Estimates for ideal, clean interfaces

tetragonal RuO2 (100) on cubic NdZn (110) was studied in ML-estimated r2SCAN+rVV10, where its ideal work of separation equals 3.95 J m-2.
Within ML-estimated r2SCAN+rVV10, cubic Al (100) on cubic RuSe2 (100) (remark: this method failed a lab check: work of separation) is found to have an ideal work of separation of 1.47 J m-2.
Fm-3m TbAs(100) on Pm-3m Fe4N(100) was studied in ML-estimated r2SCAN+rVV10, where its ideal work of separation equals 2.66 J m-2.
Within ML-estimated r2SCAN+rVV10, Pna21 ZnCl2(100) on P-3m1 CaZn2As2(0001) is found to have an ideal work of separation of 0.67 J m-2.
Within ML-estimated r2SCAN+rVV10, hexagonal Ru (0001) on hexagonal MoS2 (0001) (remark: this method failed a lab check: work of separation) is found to have an ideal work of separation of 1.71 J m-2.
Fm-3m Pt(110) on Fm-3m YSb(100) was studied in ML-estimated r2SCAN+rVV10, where its ideal work of separation equals 3.04 J m-2.
Within ML-estimated r2SCAN+rVV10, Pm-3n Mo3Si(100) on I4/m Nb5Se4(110) is found to have an ideal work of separation of 2.14 J m-2.
Within ML-estimated r2SCAN+rVV10, a CuPd (110) coating on RhSi (110) (remark: this method has passed no lab check, and failed one on pairs that react) is found to have an ideal work of separation of 3.38 J m-2.
Within ML-estimated r2SCAN+rVV10, cubic ZnS (100) on tetragonal AlInAs2 (001) [zincblende (100)] is found to have an ideal work of separation of 0.79 J m-2.
Within ML-estimated r2SCAN+rVV10, cubic Fe (100) on orthorhombic Nb2C (100) is found to have an ideal work of separation of 3.74 J m-2.
HfO2 (100) (Pca2_1) on orthorhombic BiVO4 (010) was studied in ML-estimated r2SCAN+rVV10, where its ideal work of separation equals 1.79 J m-2.
Within ML-estimated r2SCAN+rVV10, R-3 BaSnF6(10-10) on Fm-3m CaO(100) is found to have an ideal work of separation of 0.45 J m-2.
tetragonal Nb5Se4 (110) on tetragonal InBi (001) was studied in ML-estimated r2SCAN+rVV10, where its ideal work of separation equals 0.58 J m-2.
Pm-3m Ti3AlN(100) on I4/mmm Pt2Si(101) was studied in ML-estimated r2SCAN+rVV10, where its ideal work of separation equals 3.36 J m-2.
orthorhombic Te2SO7 (110) on orthorhombic AlTaO4 (001) was studied in ML-estimated r2SCAN+rVV10, where its ideal work of separation equals 0.72 J m-2.
a Ca (111) coating on NiSi (011) was studied in ML-estimated r2SCAN+rVV10 (remark: this method has passed no lab check, and failed one on pairs that react), where its ideal work of separation equals 2.65 J m-2.
Within ML-estimated r2SCAN+rVV10, rhombohedral AgScO2 (0001) on orthorhombic SrZnO2 (001) is found to have an ideal work of separation of 1.35 J m-2.
tetragonal Sr2TiO4 (001) on tetragonal AlInAs2 (001) [zincblende (100)] was studied in ML-estimated r2SCAN+rVV10, where its ideal work of separation equals 0.82 J m-2.
trigonal Sc2C (01-11) on tetragonal CsN3 (101) was studied in ML-estimated r2SCAN+rVV10 (remark: this method failed a lab check: work of separation), where its ideal work of separation equals 1.01 J m-2.
cubic HfW2 (100) on cubic Ar (111) was studied in ML-estimated r2SCAN+rVV10 (remark: this method failed a lab check: work of separation), where its ideal work of separation equals 0.28 J m-2.
tetragonal Mo5Ge3 (110) on tetragonal Nb3Si (110) was studied in ML-estimated r2SCAN+rVV10, where its ideal work of separation equals 4.85 J m-2.
Within ML-estimated r2SCAN+rVV10, Pm-3m NdHg(110) on Fm-3m ZrC(100) is found to have an ideal work of separation of 1.88 J m-2.
Ti(0001) on Ta3N5(110) (pseudobrookite structure) was studied in ML-estimated r2SCAN+rVV10 (remark: this method failed its lab check), where its ideal work of separation equals 4.07 J m-2.
trigonal SrMg2Sb2 (0001) on cubic CaO (100) was studied in ML-estimated r2SCAN+rVV10, where its ideal work of separation equals 0.79 J m-2.